A fitted model's guesses for known or invented materials (not simulated directly)

Task: estimate the ML-r2SCAN result for tetragonal Hg2 In1 Ti2 in I4mm.
Answer: estimated band gap 0.00 eV

Task: estimate the ML-r2SCAN+rVV10 with HSE06 band edges result for a tetragonal Y2BiO2 (101) contact to cubic AlP (110) (remark: this method failed a lab check).
Answer: n-SBH 0.69 eV